At the ML-r²SCAN, against HSE06's band edges level, interstitial F in Bi12SnO20 in I23 shows a deepest defect transition level, from the nearer of the VBM and CBM of 0.89 eV.
According to ML-r²SCAN, CuZn(SO3)2 in P21/c has a predicted smallest valence-to-conduction band separation at the same k-point of 1.25 eV.